{"formula": "non-crystalline Mg64H23Hf13 (ρ = 2.014 g/cm³)", "xc": "ML-r2SCAN", "remark": "a learned potential made the glass", "static dielectric constant": 13.6}
{"formula": "non-crystalline 89.5ZrO2–10.5La2O3 (mol%)", "xc": "ML-r2SCAN", "remark": "a learned potential made the glass", "static dielectric constant": 24.4}
{"formula": "non-crystalline Ge50Te21Ga29", "xc": "ML-r2SCAN", "remark": "a learned potential made the glass", "static dielectric constant": 20.1}
{"formula": "amorphous Ga19Se3Al78", "xc": "ML-r2SCAN", "remark": "a learned potential made the glass", "static dielectric constant": 15.5}
{"formula": "non-crystalline 88ZnO–12GeO2 (mol%)", "xc": "ML-r2SCAN", "remark": "a learned potential made the glass", "static dielectric constant": 11.8}
{"formula": "a-SiCaBYOxNy (Si:Ca:B:Y = 53:23:17:7, O:N = 70:30)", "xc": "ML-r2SCAN", "remark": "a learned potential made the glass", "static dielectric constant": 8.5}
{"formula": "non-crystalline 46.5HfO2–37.2MgO–16.3Al2O3 (mol%)", "xc": "ML-r2SCAN", "remark": "a learned potential made the glass", "static dielectric constant": 13.8}
{"formula": "amorphous Si52Te41Sr7 oxynitride with 50% N", "xc": "ML-r2SCAN", "remark": "a learned potential made the glass", "static dielectric constant": 12.6}